# A fitted model's guesses for real and hypothetical materials (not simulated directly)

ML-r²SCAN+rVV10 with HSE06 band edges run on I-42m Cu2CdSnS4(001) on Pna21 ZnSiN2(010) finished: E_v(Cu2CdSnS4) - E_v(ZnSiN2) = 1.13 eV
ML-r²SCAN+rVV10 with HSE06 band edges run on InP (110) (F-43m) grown on Sr2Nb2O7 (010) (Cmc21) finished: E_v(InP) - E_v(Sr2Nb2O7) = 3.25 eV
ML-r²SCAN+rVV10 with HSE06 band edges run on P63/mmc InSe(0001) on Fmmm Rb2P3(111) finished: E_v(InSe) - E_v(Rb2P3) = -1.28 eV
ML-r²SCAN+rVV10 with HSE06 band edges run on Sm2O2S (0001) (P-3m1) grown on ZnTe (100) (F-43m) (remark: 4f levels left out) finished: E_v(Sm2O2S) - E_v(ZnTe) = -1.73 eV
ML-r²SCAN+rVV10 with HSE06 band edges run on GeSb2Te4 (0001) (R-3m) grown on InPO4 (011) (Cmcm), coincidence cell 2 finished: E_v(GeSb2Te4) - E_v(InPO4) = 3.31 eV
ML-r²SCAN+rVV10 with HSE06 band edges run on Gd2Ti2O7 (100) (Fd-3m) grown on SiO2 (100) (P41212) (remark: 4f levels left out) finished: E_v(Gd2Ti2O7) - E_v(SiO2) = 0.72 eV
ML-r²SCAN+rVV10 with HSE06 band edges run on MgS (100) (Fm-3m) grown on Li3N (10-10) (P6/mmm) finished: E_v(MgS) - E_v(Li3N) = -1.46 eV
ML-r²SCAN+rVV10 with HSE06 band edges run on Pna21 CdP2(100) on P-4m2 Ga2AsP(112) [zincblende (110)] finished: E_v(CdP2) - E_v(Ga2AsP) = -0.38 eV
ML-r²SCAN+rVV10 with HSE06 band edges run on Ga2O3 (10-11) (R-3c) grown on La2O3 (0001) (P-3m1), coincidence cell 2 finished: E_v(Ga2O3) - E_v(La2O3) = -1.23 eV
ML-r²SCAN+rVV10 with HSE06 band edges run on CaI2 (0001) (P-3m1) grown on BaO2 (001) (I4/mmm) finished: E_v(CaI2) - E_v(BaO2) = -1.23 eV
ML-r²SCAN+rVV10 with HSE06 band edges run on Fm-3m ZrO2(111) on Fm-3m Rb2PtCl6(111) finished: E_v(ZrO2) - E_v(Rb2PtCl6) = 0.21 eV
ML-r²SCAN+rVV10 with HSE06 band edges run on P63/mmc CaIn2P2(10-10) on P4/nmm SrHBr(001) finished: E_v(CaIn2P2) - E_v(SrHBr) = 3.95 eV
ML-r²SCAN+rVV10 with HSE06 band edges run on Pna21 MgSiN2(100) on P42/mbc SeO2(100) finished: E_v(MgSiN2) - E_v(SeO2) = 1.43 eV
ML-r²SCAN+rVV10 with HSE06 band edges run on RbF (100) (Fm-3m) grown on AlWO4 (20-1) (C2/m) finished: E_v(RbF) - E_v(AlWO4) = -0.87 eV
ML-r²SCAN+rVV10 with HSE06 band edges run on YSF (10-10) (P63/mmc) grown on SrH2 (100) (Pnma) finished: E_v(YSF) - E_v(SrH2) = -0.52 eV
ML-r²SCAN+rVV10 with HSE06 band edges run on SiSe2 (110) (Ibam) grown on Cs2O (0001) (R-3m) finished: E_v(SiSe2) - E_v(Cs2O) = -2.03 eV